Crystal & Symmetry & Method & Largest atom-resolved magnetic moment [μ_B] \\
\hline
triclinic RhIr$_2$O$_5$ & P$\bar{1}$ & ML-r2SCAN+rVV10 & 0.245 \\